Compound; Space group; System; Theory; Remark; Result
CsEuS2; #166; -; ML-r2SCAN+rVV10; -; modulus of elasticity in shear 22.0 GPa
LaPd5 contact on GaN(0001); -; -; ML-r2SCAN with HSE06 band edges; this method failed a lab check; electron injection barrier 0.97 eV
Fe(110)–1L TiS3 interface; -; -; ML-r2SCAN+rVV10 with HSE06 band edges; this method failed a lab check; electron injection barrier 0.06 eV
Na(110) on top of CaO(001) (rock salt structure); -; -; ML-r2SCAN+rVV10; this method failed a lab check; work of separation 0.33 J/m2
BaCuF5; #15; substitutional S impurity at the F site (SF), in the growth that favours it most; ML-r2SCAN with HSE06 band edges; further charges may be stable; defect formation energy with EF halfway between the VBM and CBM 4.69 eV
(10-11) PdSnTe3 surface; #166; -; ML-r2SCAN; -; r²SCAN ΔE_ads(H) 0.15 eV
La3Se4 contact on AlN(000-1); -; -; ML-r2SCAN with HSE06 band edges; this method failed a lab check; electron injection barrier 2.89 eV
Li(110) on top of La-terminated La2SiO5(010) (X1 oxyorthosilicate structure); -; -; ML-r2SCAN+rVV10 with HSE06 band edges; -; electron injection barrier 1.18 eV
Au2S4SnZn; #121; -; ML-HSE06 with spin-orbit coupling; -; predicted band gap 0.43 eV
Ba2H18MnZn; #187; -; ML-r2SCAN; -; effective mass of holes 5.6 m_e
Y5Sn3 contact on H-terminated diamond(111); -; -; ML-r2SCAN with HSE06 band edges; this method failed a lab check; electron injection barrier 3.86 eV
stack of two Fe2Te3 monolayers; -; -; ML-r2SCAN+rVV10; this method failed a lab check; work of separation 0.374 J/m2
(10-10) Pb3Sr7 surface; #186; -; ML-r2SCAN; -; vacuum work function 2.47 eV
Ti2GeWN6; P21/c; neutral W vacancy, W-rich; ML-r2SCAN; -; defect formation enthalpy ΔHf 6.54 eV
(112) B2Cu6Zr surface; #123; -; an ML model of the study of adsorption in HSE06 (starting from r2SCAN's structures); -; H adsorption energy (HSE06) -0.69 eV
orthorhombic MgB7(001)/orthorhombic GdAlO3(001) interface; -; -; ML-r2SCAN+rVV10 with HSE06 band edges; 4f levels left out; valence-band edge of the film above that of the substrate 2.97 eV
ordered AgAlSe0.5S1.5; #5; substitutional Mn impurity at the Al site (MnAl); ML-r2SCAN with HSE06 band edges; further charges may be stable; acceptor level (0/-) above Ev 1.04 eV
amorphous La56Y23Si21 oxide; -; -; ML-r2SCAN; a learned potential made the glass; predicted Eg including tail states 4.18 eV
In0.125Al0.0625Ga0.8125Sb/In0.5Al0.5Sb on InAs(001); -; -; ML-HSE06 with spin–orbit coupling; this method failed a lab check; conduction-band edge of the second layer above that of the first layer 0.35 eV
Yb on ZnSe(110); -; -; ML-r2SCAN; -; interface energy per unit area -4.27 J/m2
AsAu12Gd2Ni10; #65; -; ML-r2SCAN; -; unscreened plasma frequency 3.48 eV
Nb; P63/mmc; dilute Cu solute; ML-r2SCAN; -; E_sol relative to the pure solute element 0.44 eV
CoAl(110) on top of Ta3N5(110) (pseudobrookite structure); -; -; ML-r2SCAN+rVV10 with HSE06 band edges; -; electron injection barrier 0.39 eV
(10-10) O3TiV2 surface; #157; -; ML-r2SCAN; -; surface formation energy 1.54 J/m2